Machine-learning estimates for materials that may not exist (not calculations)

At the ML-r²SCAN level, Zn₃Ag₄Ge₃Au₂S₁₂ (space group #2) shows an electron band mass of 0.257 mₑ.